ScSrS2F [P4/mmm, tetragonal] was studied in ML-r²SCAN, where its effective mass of holes equals 0.57 m₀.

Within ML-HSE06 with spin-orbit coupling where it matters, averaged at 300 K, over all directions, Ag2Al2Te3O [I-4] is found to have a HSE06 mean hole effective mass mh* of 0.59 m₀.

V5Ca5Li3H2O20 [C2, monoclinic] was studied in ML-r2SCAN+rVV10, where its effective mass of holes equals 10.9 m₀.

Within ML-r2SCAN, averaged at 300 K, over all directions, Mg2Ga3Si3O12F [P21/m] is found to have an average hole effective mass of 6.8 m₀.

BaPd4O9 [Pmmn] was studied in ML-r²SCAN, where its effective mass of holes equals 4.3 m₀.

Within ML-r²SCAN, AlTaP2O12S [Cc, monoclinic] is found to have an effective mass of holes of 4.5 m₀.

Li2NdDyS4 [P3] was studied in ML-r2SCAN+rVV10, where its effective mass of holes equals 0.93 m₀.

LiNa2KI4 [Cmcm, orthorhombic] was studied in ML-r2SCAN+rVV10, where its effective mass of holes equals 2.06 m₀.